crystal & space group & method & remark & result \\
\hline
SrSn(MnO$_3$)$_2$ & I4$_1$/amd & ML-r²SCAN & - & sub-gap reflectivity R 0.16 \\
TiO$_2$-BaO-Al$_2$O$_3$ glass (molar ratio 78.5:16.8:4.7) & - & ML-r2SCAN+rVV10 & a learned potential made the glass & mean bond length 2.15 Å \\